Values estimated by a neural network for materials that may not exist (not simulated directly):

Formula  Space group  Case  Theory  Remark  Result
Nb$_3$Te(110) on top of Si$_3$Ge(112) [diamond structure (110)]  -  -  ML-r²SCAN+rVV10 with HSE06 band edges  this method failed a lab check  φ$_{Bn}$ 0.39 eV
CuAuGa$_2$Te$_4$  I$\bar{4}$, No. 82  tellurium vacancy defect (Vac$_{\mathrm{Te}}$)  ML-DD-RSH-CAM  further charges may be stable  E(+/0) - E$_{VBM}$ 0.22 eV